Estimated by a model fitted to DFT

Al(100) [Fm$\bar{3}$m]/Fe(100) [Im$\bar{3}$m]
functional: estimated r2SCAN+rVV10
interface separation energy: 4.95 J m-2

Pt$_{3}$Si(10$\bar{1}$) [C2/m]/HoS(100) [Fm$\bar{3}$m]
functional: estimated r2SCAN+rVV10
interface separation energy: 2.25 J m-2

Fm-3m Ni(111) on Fdd2 Ag2O3(010)
functional: estimated r2SCAN+rVV10
remark: this method failed a lab check: work of separation
interface separation energy: 4.85 J m-2

NbSb$_{2}$(10$\bar{1}$) [C2/m]/V$_{6}$Si$_{5}$(010) [Ibam]
functional: estimated r2SCAN+rVV10
interface separation energy: 2 J m-2